Estimates, from a fitted model

Columns: ML-estimated bandgap [eV]; ML-estimated enthalpy of formation from the elements [eV/atom]; ML-estimated volume per atom [Å³]; ML-estimated thermal conductivity [W m⁻¹ K⁻¹]
Cs₂Al₄O₇ 6.5 -3.12 15.28 2.5
ClIn6K3O10 3.3 -1.90 15.81 3.0
NaAs (P2₁/c) 1.1 -0.40 24.3 1.4
Li0.61Ni0.39O 1.0 -1.57 8.12 6.2
Ta1.96V0.04PdS6 (C2/m) 0.76 -0.90 19.29 13
Mo0.8Ge0.2S2 1.3 -0.81 18.34 10
K₀.₉₅Cs₀.₀₅SbSe₂ 1.5 -0.73 31.4 0.9
CaCd₂P₁.₅As₀.₅ 1.3 -0.70 22.7 2.7
K1.88Na0.12S 2.6 -1.32 32.3 2.2
Sr₂Cu₂HgSe₂S₂ 1.6 -1.15 22.2 0.9
Cd3As0.71P1.29 (P42/nmc) 0.33 -0.21 23.9 2.0
Lu₃GaS₆ 2.9 -1.93 22.1 2.1
NiCl₀.₄Br₁.₆ 2.8 -0.79 23.7 2.6
Tl₀.₉In₀.₈Sn₀.₁Se₂ 1.7 -0.54 28.4 0.43
Os0.98I0.02Se2 1.2 -0.43 17.70 7.9
La0.1Al0.9P 1.8 -0.83 20.7 5.2
Zr₀.₉₅Ti₀.₀₅Se₂ 1.0 -1.49 24.9 4.8
Sr3In2(PO4)4 4.4 -2.81 12.93 1.9
Cs₁.₉₈Rb₀.₀₂HgO₂ 3.2 -1.18 27.7 0.9
KCsS 3.2 -1.32 35.8 0.9
Zr₂Tl₃Cd₃Cl₁₇ 4.4 -1.59 27.9 0.56
Rb₂CdAg₄S₄ 1.9 -0.61 24.3 0.47
Co₃Ta₂S₈ 0.76 -0.84 17.75 3.0
NiO₈S₂Te 3.6 -1.35 12.84 2.4